These calculated values have been blurred a little, so none is exact

approximate HSE06 run on monoclinic HfO2 in P21/c, Mg_Hf-Mg_Hf pair (remark: the host may rearrange around Mg_Hf–Mg_Hf(0)) finished: charge-conserving binding energy for Mg_Hf(0) + Mg_Hf(0) → Mg_Hf–Mg_Hf(0) = 0.57 eV